Surrogate-model predictions

- hexagonal LaZn5(10-10)/tetragonal CdGeAs2(110): ML-estimated r2SCAN+rVV10 (remark: this method failed a lab check: work of separation) work of separation (WoS) 2 J/m²
- B2 ErMg(110)/cubic Y2O3(110): ML-estimated r2SCAN+rVV10 (remark: this method failed a lab check: work of separation) work of separation (WoS) 1.9 J/m²
- trigonal Ge2As2Te5(0001)/SiO2(001) [P4_12_12]: ML-estimated r2SCAN+rVV10 work of separation (WoS) 0.7 J/m²
- B2 TiTc(110)/tetragonal CdZnTe2(100) [zincblende (110)]: ML-estimated r2SCAN+rVV10 (remark: this method failed a lab check: work of separation) work of separation (WoS) 2 J/m²
- cubic DyH2(111)/tetragonal Cr5B3(112): ML-estimated r2SCAN+rVV10 work of separation (WoS) 3.2 J/m²
- Fm-3m LiCl(100) on Pcca BiGaO3(100): ML-estimated r2SCAN+rVV10 work of separation (WoS) 0.6 J/m²
- hexagonal LaSeF(10-10)/orthorhombic SrN6(011): ML-estimated r2SCAN+rVV10 work of separation (WoS) 0.5 J/m²
- L12 VIr3(110)/rhombohedral KLaO2(0001): ML-estimated r2SCAN+rVV10 (remark: this method failed a lab check: work of separation) work of separation (WoS) 0.6 J/m²